Estimated by a model fitted to DFT

estimated HSE06 predicts that vacancy-mediated Sn diffusion on the Si sublattice in 3C-SiC (2+ charge state) has a migration barrier of 7.71 eV.